Estimated by a model fitted to DFT

## interface between Pt(111) and polar orthorhombic hafnia-type ZrO$_2$(110)
surrogate r2SCAN+rVV10 results
remark: this method failed a lab check: a work of adhesion's change between two substrates
work of separation: 1.65 J/m²